Surrogate-model predictions:

Calculations on non-crystalline germanium tantalum tungsten oxide (Ta/(Ge+Ta+W) = 0.35, W/(Ge+Ta+W) = 0.29) with ML-r2SCAN+rVV10 (remark: a learned potential made the glass) yield a formation energy of -2.32 eV/atom.